At the ML-HSE06 hybrid DFT level, Sr2V(AsO4)(As2O7) (P21/c) shows a predicted band gap of 3.56 eV.